Predictions of a model fitted to DFT (not first-principles results):

With ML-r2SCAN shifted to the HSE06 gap, we obtain for Sr$_2$AsSbO$_6$ (C2/m) a birefringence at long wavelengths of 0.038.
Calculations on Sr$_2$HgSe$_2$I$_2$ (C2/m) with ML-r2SCAN shifted to the HSE06 gap with spin–orbit coupling yield a birefringence at long wavelengths of 0.139.
With ML-r2SCAN+rVV10 shifted to the HSE06 gap, we obtain for Sc$_3$Al$_9$Bi$_4$Te$_{24}$ (P2$_1$) a birefringence at long wavelengths of 0.117.
Calculations on alpha-BaV$_2$(P$_2$O$_7$)$_2$ with ML-r2SCAN+U shifted to the HSE06 gap yield a birefringence at long wavelengths of 0.044.
Calculations on K3As (P63/mmc) with ML-r2SCAN+rVV10 shifted to the HSE06 gap yield a birefringence at long wavelengths of 0.114.
Calculations on CsGdMnFeTe₄ (No. 6) with ML-r2SCAN+rVV10 shifted to the HSE06 gap yield a birefringence at long wavelengths of 0.35.
Calculations on S$_8$H$_{19}$BrGaN (P-1) with ML-r2SCAN+rVV10 shifted to the HSE06 gap yield a birefringence at long wavelengths of 0.079.
With ML-r2SCAN shifted to the HSE06 gap, we obtain for Tl$_5$SbO$_4$F$_2$ (Amm2) a birefringence at long wavelengths of 0.033.
Calculations on Cs2MoAs2O9 (Pmmn) with ML-r2SCAN shifted to the HSE06 gap yield a birefringence at long wavelengths of 0.055.
With ML-r2SCAN+rVV10 shifted to the HSE06 gap, we obtain for AgInH$_2$Cl$_8$ (C2/m) a birefringence at long wavelengths of 0.28.
Calculations on C$_3$H$_6$KO$_7$P (P2$_1$2$_1$2$_1$) with ML-r2SCAN+rVV10 shifted to the HSE06 gap yield a birefringence at long wavelengths of 0.066.
With ML-r2SCAN+rVV10 shifted to the HSE06 gap, we obtain for C$_{34}$H$_{22}$Bi$_6$O$_{14}$Fe$_4$ (P-1) a birefringence at long wavelengths of 0.110.
With ML-r2SCAN shifted to the HSE06 gap, we obtain for Rb10Sn2Pb3O15 (P1) a birefringence at long wavelengths of 0.062.
With ML-r2SCAN shifted to the HSE06 gap, we obtain for Cs$_6$Ba$_2$UIn$_3$O$_{12}$ (P-1) a birefringence at long wavelengths of 0.041.
With ML-r2SCAN shifted to the HSE06 gap, we obtain for Mn$_4$Ga$_2$O$_7$ (P2$_1$/c) a birefringence at long wavelengths of 0.029.
With ML-r2SCAN+rVV10 shifted to the HSE06 gap, we obtain for RbNaLiBr3 (C2/m) a birefringence at long wavelengths of 0.0080.
With ML-r2SCAN+rVV10 shifted to the HSE06 gap, we obtain for C$_6$H$_{18}$I$_4$N$_2$Pb (P2$_1$/c) a birefringence at long wavelengths of 0.062.
Calculations on Zn$_7$HgF$_{16}$ (Cccm) with ML-r2SCAN shifted to the HSE06 gap yield a birefringence at long wavelengths of 0.0114.
With ML-r2SCAN+rVV10 shifted to the HSE06 gap, we obtain for Cs2K2BaAs2 (R-3m) a birefringence at long wavelengths of 0.087.
Calculations on RbHf$_2$Br$_9$ (P2/c) with ML-r2SCAN+rVV10 shifted to the HSE06 gap yield a birefringence at long wavelengths of 0.0227.
Calculations on Ge$_{10}$H$_{24}$CoBi$_2$O$_{16}$S$_2$ (P-1) with ML-r2SCAN+U+rVV10 shifted to the HSE06 gap yield a birefringence at long wavelengths of 0.055.
Calculations on LiKUS$_3$ (Cmcm) with ML-r2SCAN shifted to the HSE06 gap yield a birefringence at long wavelengths of 0.233.
Calculations on RbLiLa$_2$Te$_4$ (Cmcm) with ML-r2SCAN+rVV10 shifted to the HSE06 gap yield a birefringence at long wavelengths of 0.062.
Calculations on CsKNa$_2$As$_6$ (Fmmm) with ML-r2SCAN shifted to the HSE06 gap yield a birefringence at long wavelengths of 0.62.